Surrogate-model predictions

estimated r2SCAN+rVV10 run on WC(10-10) on TiSi2(010) [Cmcm] finished: work of interfacial separation = 4.06 J/m²
estimated r2SCAN+rVV10 run on Fe(100) on NbRh3(100) finished: work of interfacial separation = 4.7 J/m²
estimated r2SCAN+rVV10 run on NdOCl(001) on BaSnO3(110) finished: work of interfacial separation = 1.1 J/m²
estimated r2SCAN+rVV10 run on R-3m GaGeTe(0001) on I-42d AgAlSe2(101) finished: work of interfacial separation = 0.22 J/m²
estimated r2SCAN+rVV10 run on Hf2Ge(101) on Ti(0001) finished: work of interfacial separation = 3.78 J/m²
estimated r2SCAN+rVV10 run on Ru5Si3(100) on CuAu3(100) finished: work of interfacial separation = 3.46 J/m²
estimated r2SCAN+rVV10 run on Ir(001) deposited on SiC(110) (zinc blende structure) (remark: this method failed its lab check) finished: work of separation (WoS) = 4.43 J/m²
estimated r2SCAN+rVV10 run on Ba3V2O8(0001) on PbClF(001) finished: work of interfacial separation = 0.27 J/m²
estimated r2SCAN+rVV10 run on Dy(0001) on Hf3AlN(021) finished: work of interfacial separation = 3.06 J/m²
estimated r2SCAN+rVV10 run on NbTe4(111) on TiB(210) finished: work of interfacial separation = 2.26 J/m²
estimated r2SCAN+rVV10 run on VTc(110) on Cd(10-11) finished: work of interfacial separation = 2.89 J/m²
estimated r2SCAN+rVV10 run on Rh(001) on TiAl-ended Ti3AlN(001) (antiperovskite structure) (remark: this method has passed no lab check, and failed one on pairs that react) finished: work of separation (WoS) = 5.13 J/m²
estimated r2SCAN+rVV10 run on NbSe2(0001) on RuSb2(110) (remark: this method failed a lab check: work of separation) finished: work of interfacial separation = 0.53 J/m²
estimated r2SCAN+rVV10 run on Im-3m Ra(100) on P42/mcm AgTaF6(001) (remark: this method failed a lab check: work of separation) finished: work of interfacial separation = 1.86 J/m²
estimated r2SCAN+rVV10 run on NbSb2(001) on Pt2Ge(10-11) finished: work of interfacial separation = 3.06 J/m²
estimated r2SCAN+rVV10 run on Cu2GeSe3(010) on P(010) finished: work of interfacial separation = 0.24 J/m²